Estimates, from a fitted model

For each compound: ML-estimated thermal conductivity [W/(m K)]; ML-estimated temperature of fusion [K]
O16 Si7 Zn2, 4.9, 1608
thallium indium selenide (TlIn3Se5), 0.59, 1003
Zn1.007Te0.945Sb0.0451Cr0.0039, 6.7, 1420
aluminum sulfide (Al8S9) (P2/c), 9, 1262
cesium rubidium lead chloride (Cs3.25Rb0.75PbCl6), 0.30, 851
Zr0.99Hf0.01Se2, 5.8, 1634
Ca3H6Ta2O11, 1.9, 1329
CuSb0.7Bi0.3P2, 2.7, 864
Ba1 S3 Sn1, 1.0, 1295
Br3 C1, 1.5, 274
Fe4Sb2O9, 5.2, 1678
potassium zirconium selenide (KZr2Se6), 2.9, 1310
sodium cesium fluoride (Na0.95Cs0.05F), 7.8, 1192
indium gallium sulfide (In9Ga5S21), 1.5, 1263
indium oxide (In4O3), 2.6, 1060
aluminum monotelluride (AlTe), 7.9, 1198
Ge0.18Sn0.82Sb2Te4, 0.66, 818
NbCu3Se1.8S2.2, 2.9, 1342
Sc0.97Yb0.03BO3, 19, 1934
Al0.62Ga0.38N, 33, 2343
Mo0.75As0.25S2, 12, 1312
Ga2BeO4, 13, 1906
Bi6 O12 S1 (R-3), 1.0, 1124
lithium gallium antimonide (Li3GaSb2), 3.8, 982